| formula | symmetry | method | C11 [GPa] |
|---|---|---|---|
| La2Ni5Ti4 | Cm | ML-r2SCAN meta-GGA | 151 |